Q: What does ML-r2SCAN+rVV10 with HSE06 band edges give for an Al(100) [Fm-3m] contact to InN(11-20) [P63mc] (remark: this method failed a lab check)?
A: The electron Schottky barrier is -0.86 eV.

Q: What does ML-r2SCAN+rVV10 with HSE06 band edges give for Im-3m Na(110) on P63/mmc SrIn2P2(0001) (remark: this method failed a lab check)?
A: The electron Schottky barrier is 0.81 eV.

Q: What does ML-r2SCAN+rVV10 with HSE06 band edges give for a NbAu2(11-20) [P6/mmm] contact to HfO2(111) [P21/c] (remark: this method failed a lab check)?
A: The electron Schottky barrier is 1.77 eV.

Q: What does ML-r2SCAN+rVV10 with HSE06 band edges give for a NbN(10-10) [P-6m2] contact to SrGeTeO6(11-20) [P312] (remark: this method failed a lab check)?
A: The electron Schottky barrier is 1.69 eV.

Q: What does ML-r2SCAN+rVV10 with HSE06 band edges give for a RuO2(100) [P42/mnm] contact to MnTe(0001) [P63/mmc] (remark: this method failed a lab check)?
A: The electron Schottky barrier is 1.10 eV.

Q: What does ML-r2SCAN+rVV10 with HSE06 band edges give for P6/mmm NbAu2(11-20) on F-43m ZnSe(110) (remark: this method failed a lab check)?
A: The electron Schottky barrier is 0.76 eV.

Q: What does ML-r2SCAN+rVV10 with HSE06 band edges give for a ScSe(100) [Fm-3m] contact to Al2O3(0001) [R-3c] (remark: this method failed a lab check)?
A: The electron Schottky barrier is 3.54 eV.

Task: estimate the ML-r2SCAN+rVV10 with HSE06 band edges result for P21/m ZrTe3(001) on Cc BiScO3(010) (remark: this method failed a lab check).
Answer: electron Schottky barrier 1.74 eV

Q: What does ML-r2SCAN+rVV10 with HSE06 band edges give for P63/mmc Dy(10-11) on P-4m2 HgCdTe2(112) [zincblende (110)] (remark: this method failed a lab check; 4f levels left out)?
A: The electron Schottky barrier is -0.44 eV.

Q: What does ML-r2SCAN+rVV10 with HSE06 band edges give for a NbP(001) [I41md] contact to Ba4Sb2O(001) [I4/mmm] (remark: this method failed a lab check)?
A: The electron Schottky barrier is -0.07 eV.

Q: What does ML-r2SCAN+rVV10 with HSE06 band edges give for an Ir(111) [Fm-3m] contact to KCuO2(010) [Cmcm] (remark: this method failed a lab check)?
A: The electron Schottky barrier is 1.69 eV.

Q: What does ML-r2SCAN+rVV10 with HSE06 band edges give for an Au(100) [Fm-3m] contact to Al4CO4(010) [Cmc21] (remark: this method failed a lab check)?
A: The electron Schottky barrier is 2.24 eV.